Learned estimates of DFT results for known or invented materials

ML-r²SCAN run on intermetallic Ca4La6Ti5Co5 (space group #123) finished: E_coh per atom = 3.98 eV/atom
ML-r²SCAN run on Co5La15Si2Ge6 (space group #123) finished: Young's modulus E = 76 GPa
ML-r²SCAN run on intermetallic MgBi4Mn5 (space group #123) finished: absolute value of the spin polarization at E_F = 2.2 %
ML-HSE06 run on TiSn3F12 (space group P-1) finished: n = 1.631
ML-r²SCAN+rVV10 run on O11H17N5S2 (space group #2) finished: electron DOS mass m_de = 0.65 m_0
ML-r²SCAN run on intermetallic YSn (space group #63) finished: transverse wave speed c_T = 2.53 km s⁻¹
ML-r²SCAN run on HfTiNi2 (space group P4/mmm) finished: E_coh per atom = 5.43 eV/atom
ML-r²SCAN+rVV10 shifted to the HSE06 gap run on Ga2TeS4 (space group I4/m) finished: direct-transition absorption onset at α = 1 × 10⁴ cm⁻¹ = 2.96 eV
ML-r²SCAN+rVV10 run on La4Sb2Se3S6 (space group R-3m) finished: splitting of the top two valence bands = 0.359 eV
ML-r²SCAN run on intermetallic Hf3AuAg2 (space group #123) finished: negative of the ratio of the real to the imaginary part of the permittivity at 633 nm = 0.45
ML-r²SCAN run on InGe3IrPt (space group #216) finished: absorption cross section per particle volume (C_abs/V) for a small sphere immersed in water, 400 to 700 nm = 14.2 μm²/μm³
ML-r²SCAN run on intermetallic ZrIr2Al (space group #194) finished: reflectance at the dip = 46.4 %